* F-43m BN(110) on Fd-3m Si(111): ML-r²SCAN+rVV10 (remark: this method failed a lab check) interfacial work of separation 1.47 J m-2
* MgPd(110) deposited on MnSb(10-10): ML-r²SCAN+rVV10 (remark: this method failed a lab check) interfacial work of separation 1.69 J m-2